Machine-learning estimates, not calculations

Crystal, Method, Remark, Work of separation W_sep [J/m2]
D0a Cu3Al(100)/cubic Si(111), ML-predicted r2SCAN+rVV10, this method failed a lab check: work of separation, 2.7
B2 PrHg(110)/hexagonal NbSi2(10-10), ML-predicted r2SCAN+rVV10, -, 2.54
hexagonal LaSeF(10-10)/rhombohedral CuAlO2(01-12), ML-predicted r2SCAN+rVV10, -, 0.57
face-centered cubic Rh(111)/tetragonal Hf2Si(211), ML-predicted r2SCAN+rVV10, -, 5.28
hexagonal Re(10-11)/tetragonal ScVO4(110), ML-predicted r2SCAN+rVV10, this method failed a lab check: work of separation, 2.14
cubic PdCu3(111)/cubic FeNi3(111), ML-predicted r2SCAN+rVV10, -, 4.18
face-centered cubic Ac(110)/tetragonal WSi2(110), ML-predicted r2SCAN+rVV10, -, 2.47
zircon-type HfSiO4(100)/trigonal La2O3(0001), ML-predicted r2SCAN+rVV10, -, 2.04
D03 LaMg3(110)/monoclinic TaON(100), ML-predicted r2SCAN+rVV10, this method failed a lab check: work of separation, 2.02
monoclinic TiO(001)/hexagonal NbN(10-10), ML-predicted r2SCAN+rVV10, -, 2.91
P-3m1 Ta2C(10-10) on Fm-3m PbS(110), ML-predicted r2SCAN+rVV10, this method failed a lab check: work of separation, 2.55
P6/mmm SrAg5(0001) on Cm ScAl3N4(010) [wurtzite (11-20)], ML-predicted r2SCAN+rVV10, this method failed a lab check: work of separation, 1.25
P6/mmm TaB2(10-11) on I4/mmm Ba2SnO4(001), ML-predicted r2SCAN+rVV10, this method failed a lab check: work of separation, 0.57
fcc Cu(111)/orthorhombic Mo2C(111), ML-predicted r2SCAN+rVV10, -, 3.45
Fm-3m CeO2(111) on P63/mmc K3As(10-10), ML-predicted r2SCAN+rVV10, -, 0.56
Pm-3m ScPt(110) on Fm-3m LiI(111), ML-predicted r2SCAN+rVV10, this method failed a lab check: work of separation, 0.64
face-centered cubic Pb(100)/tetragonal NaMgAs(001), ML-predicted r2SCAN+rVV10, this method failed a lab check: work of separation, 0.45
cubic Ca(111)/orthorhombic CaTi2O4(010), ML-predicted r2SCAN+rVV10, -, 1.79
body-centered cubic Na(100)/CrSi2-type TaGe2(0001), ML-predicted r2SCAN+rVV10, -, 1.12
D03 LaMg3(111)/ζ-Fe2N-type W2C(010), ML-predicted r2SCAN+rVV10, -, 3.84
P63/mcm Ta5N6(0001) on Pm-3m YbHg(100), ML-predicted r2SCAN+rVV10, -, 2.34
hexagonal Cr2AlC(10-10)/cubic Pd3Sn(110), ML-predicted r2SCAN+rVV10, -, 2.6
trigonal Li2CeP2(0001)/cubic ZnSe(111)A, ML-predicted r2SCAN+rVV10, -, 0.87
trigonal Sb2Te(0001)/trigonal Ge2Sb2Te5(0001), ML-predicted r2SCAN+rVV10, this method failed a lab check: work of separation, 0.36